# Output of a DFT surrogate

At the ML model of a dielectric-dependent hybrid+SOC level, the interface of Ag0.5K0.5TaO3 with BaZrO3, pseudomorphic on PrScO3(001) (remark: this method failed a lab check) shows an electron barrier from the first layer into the second of 1.2 eV.